Estimates, from a fitted model

Among its properties, CaO$_2$ has an ML-estimated Poisson's ratio of 0.27.